According to ML-r²SCAN, the (001) La2Mg2ScSi5C3N7 surface (space group P222, no. 16) has a valence band maximum below the vacuum level of 3.51 eV.
According to ML-r²SCAN, cobalt dissolved at low concentration in tin (Sn) (space group I4_1/amd, no. 141) has a solution energy E_sol (elemental solute reference) of 1.30 eV.
At the ML-r²SCAN level, Dy3AlO6 (space group Cmc21) shows an ε_∞ of 3.71.
At the ML model of the study of adsorption in HSE06 (starting from r2SCAN's structures) level, the (001) surface of Eu3Tl2 (space group C2/c) shows a HSE06 adsorption energy of CO of -1.26 eV.
At the ML-r²SCAN level, a dilute La solute in In (space group I4/mmm) shows a solution energy E_sol (elemental solute reference) of -1.88 eV.
According to ML-r2SCAN+rVV10, the (131) face of lithium trisulfide (Li2S3) (space group Fdd2, no. 43) has a surface formation energy of 0.38 J m-2.
At the ML-r2SCAN+rVV10 level, the (30-31) Sr2Au2BiP surface (space group P-6m2, no. 187) shows an electron work function of 3.32 eV.
According to an ML model of the study of adsorption in HSE06 (starting from r2SCAN's structures), the (110) Zr3SnO8 surface (space group Cm, no. 8) has a HSE06 adsorption energy of CO of -0.54 eV.